compound  functional  remark  density [g/cm3]
amorphous Mg<sub>0.71</sub>B<sub>0.29</sub>O<sub>1.15</sub>  ML-r2SCAN+rVV10  a learned potential made the glass  2.78
amorphous Si81Mg19 oxynitride with 62% N  ML-r2SCAN+rVV10  a learned potential made the glass  2.88
amorphous In<sub>0.55</sub>Ge<sub>0.3</sub>Sn<sub>0.15</sub>O<sub>1.72</sub>  ML-r2SCAN+rVV10  a learned potential made the glass  6.14
amorphous Co<sub>0.63</sub>B<sub>0.21</sub>P<sub>0.16</sub>  ML-r2SCAN  a learned potential made the glass  7.58